Estimated by a model fitted to DFT

With surrogate r2SCAN+rVV10, we obtain for R-3m Ca2AsI(10-14) on I-42m Cu2CdSiTe4(001) a work of separation of 0.8 J/m^2.
With surrogate r2SCAN+rVV10, we obtain for rhombohedral Bi₂Te₃(0001) covered by C40 TaGe₂(0001) (remark: this method failed a lab check: work of separation) a work of separation of 0.9 J/m^2.
With surrogate r2SCAN+rVV10, we obtain for rhombohedral SmSI(0001) covered by fergusonite PrNbO₄(221̄) a work of separation of 0.4 J/m^2.
With surrogate r2SCAN+rVV10, we obtain for tetragonal SrTiN₂(001) covered by tetragonal CuAu(001) (remark: this method failed a lab check: work of separation) a work of separation of 1.6 J/m^2.
With surrogate r2SCAN+rVV10, we obtain for tetragonal RbAgO(110) covered by rhombohedral Cs₂O(0001) a work of separation of 0.2 J/m^2.
With surrogate r2SCAN+rVV10, we obtain for orthorhombic Ta₃N₅(023) covered by MAX-phase Ti₂GaN(0001) (remark: this method failed a lab check: work of separation) a work of separation of 3.7 J/m^2.
With surrogate r2SCAN+rVV10, we obtain for rock-salt NaI(100) covered by pyrite-type CuS₂(100) (remark: this method failed a lab check: work of separation) a work of separation of 0.2 J/m^2.
With surrogate r2SCAN+rVV10, we obtain for fluorite-type PtIn₂(110) covered by α-V₃S(110) a work of separation of 2.2 J/m^2.
With surrogate r2SCAN+rVV10, we obtain for fluorite CaF₂(110) covered by cubic ZrB₁₂(110) (remark: this method failed a lab check: work of separation) a work of separation of 1.2 J/m^2.
With surrogate r2SCAN+rVV10, we obtain for Pa-3 PdAs2(110) on P-62m SrAs(10-10) (remark: this method failed a lab check: work of separation) a work of separation of 1.7 J/m^2.
With surrogate r2SCAN+rVV10, we obtain for zinc-blende ZnTe(110) covered by cubic NaBr(110) a work of separation of 0.5 J/m^2.
Calculations on hexagonal MgB₂(101̄0) covered by hexagonal Ta₂GaC(0001) with surrogate r2SCAN+rVV10 yield a work of separation of 5.7 J/m^2.
Calculations on C49 ZrSi₂(010) covered by orthorhombic PdSi(011) with surrogate r2SCAN+rVV10 yield a work of separation of 3 J/m^2.
With surrogate r2SCAN+rVV10, we obtain for Pnma LaInO3(110) on C2/c SnNb2O6(100) a work of separation of 1.1 J/m^2.
With surrogate r2SCAN+rVV10, we obtain for P-3m1 TiSe2(0001) on R-3m RbTmO2(0001) (remark: this method failed a lab check: work of separation) a work of separation of 0.4 J/m^2.
Calculations on P21/m MoTe2(001) on R-3m ScAlCO(01-12) with surrogate r2SCAN+rVV10 (remark: this method failed a lab check: work of separation) yield a work of separation of 0.5 J/m^2.
With surrogate r2SCAN+rVV10, we obtain for Pm-3m HoHg(110) on P63/mmc Ti(10-11) a work of separation of 2.9 J/m^2.
With surrogate r2SCAN+rVV10, we obtain for α-ThSiO₄(110) covered by wurtzite-derived Zn₂PN₃(100) a work of separation of 0.8 J/m^2.
Calculations on monoclinic InTaO₄(110) covered by C49 ZrSi₂(010) with surrogate r2SCAN+rVV10 (remark: this method failed a lab check: work of separation) yield a work of separation of 2.4 J/m^2.
Calculations on Pm-3m TmIn3(111) on Fm-3m Ag(111) with surrogate r2SCAN+rVV10 yield a work of separation of 1.8 J/m^2.
Calculations on bcc Ta(110) covered by cubic TaIr₃(110) with surrogate r2SCAN+rVV10 yield a work of separation of 6.1 J/m^2.
With surrogate r2SCAN+rVV10, we obtain for cubic VH₂(111) covered by cubic YPt₃(111) a work of separation of 2.9 J/m^2.
Calculations on orthorhombic CsCuO(100) covered by layered antiperovskite Na₄OI₂(001) with surrogate r2SCAN+rVV10 yield a work of separation of 0.3 J/m^2.
Calculations on orthorhombic Pd₃S(110) covered by tetragonal Cr₅B₃(112) with surrogate r2SCAN+rVV10 yield a work of separation of 4 J/m^2.